Machine-learning estimates (not calculations):

compound	space group	case	method	remark	result
NaCaF5	C2/c	-	ML-r²SCAN	-	shear modulus of elasticity 18.7 GPa
PbHfO3/CaSnO3 on SrTiO3(001)	-	-	an ML model of a dielectric-dependent hybrid + SOC	this method failed a lab check	valence band discontinuity ΔE_v (positive if higher in PbHfO3) 1.63 eV
platinum	Im-3m	Li at infinite dilution	ML-r²SCAN	-	dissolution energy from the elemental solute -1.58 eV
Tl2Se5	P212121	-	ML-r²SCAN+rVV10	-	effective mass of holes 1.76 m0